Compound, Functional, Valence band offset ΔE_v (positive if lower in the substrate) [eV]
cubic MgAl2O4(110) on top of orthorhombic MgGeN2(010), ML-r²SCAN+rVV10 with HSE06 band edges, -1.65
monoclinic Pb2O3(100) on top of trigonal SiO2(01-11), ML-r²SCAN+rVV10 with HSE06 band edges, 2.18
tetragonal InGaP2(100) [zincblende (110)] on top of tetragonal GeO2(100), ML-r²SCAN+rVV10 with HSE06 band edges, 3.01
cubic Ar(111) on top of orthorhombic FeP2(010), ML-r²SCAN+rVV10 with HSE06 band edges, -4.87
orthorhombic CdP2(100) on top of cubic ZnSe(110), ML-r²SCAN+rVV10 with HSE06 band edges, 0.44
cubic Si(110) on top of cubic TaRuSb(110), ML-r²SCAN+rVV10 with HSE06 band edges, 0.22
trigonal La2O3(0001) on top of cubic Mg3P2(100), ML-r²SCAN+rVV10 with HSE06 band edges, -2.15
hexagonal InN(10-10) on top of monoclinic Ga2Se3(010), ML-r²SCAN+rVV10 with HSE06 band edges, -0.39
rhombohedral Tl2O(0001) on top of InO(0001) [P-6m2], ML-r²SCAN+rVV10 with HSE06 band edges, 0.54
monoclinic Lu2SiO5(11-1) on top of orthorhombic RuAl2(001), ML-r²SCAN+rVV10 with HSE06 band edges, -4.57
"cubic Ar(110) on top of hexagonal BaNiO3(11-20), coincidence cell 2", ML-r²SCAN+rVV10 with HSE06 band edges, -3.91
orthorhombic Sc2Se3(001) on top of tetragonal LaCuOS(001), ML-r²SCAN+rVV10 with HSE06 band edges, -0.10
"hexagonal CdSe(11-20) on top of cubic LiI(110), coincidence cell 2", ML-r²SCAN+rVV10 with HSE06 band edges, 0.42
rhombohedral Bi2Te3(0001) on top of orthorhombic YScO3(100), ML-r²SCAN+rVV10 with HSE06 band edges, 1.71
cubic GaSb(100) on top of cubic TiCoSb(110), ML-r²SCAN+rVV10 with HSE06 band edges, 0.51
cubic SrO(100) on top of tetragonal AlInP2(001) [zincblende (100)], ML-r²SCAN+rVV10 with HSE06 band edges, -1.86